Surrogate-model predictions

- film of monoclinic LaTaO4(100) on rhombohedral NaScO2(0001): estimated r2SCAN+rVV10 work of interfacial separation 1.28 J/m2